A fitted model's guesses for materials that may not exist:

According to ML-r²SCAN, VPRh2Au in Pm-3m has a unscreened plasma energy of free electrons of 3.1 eV.